Estimated by a model fitted to DFT

| Compound | System | Method | Binding energy of the -3 complex [eV] |
|---|---|---|---|
| zinc-blende AlAs | vacancy of Al next to a vacancy of Al | surrogate HSE06 | 0.1 |